formula & space group & method & bulk modulus [GPa] \\
\hline
orthorhombic Ba$_{10}$NNi$_4$Sb & #44 & ML-PBEsol & 20.6 \\
monoclinic Co$_4$Sn$_5$ & #11 & ML-r2SCAN & 97 \\
Cs7K3Si3Hg5Ge2Te20 & P-42m & ML-r2SCAN+rVV10 & 19.9 \\
monoclinic AsGeW & #12 & ML-r2SCAN+rVV10 & 166 \\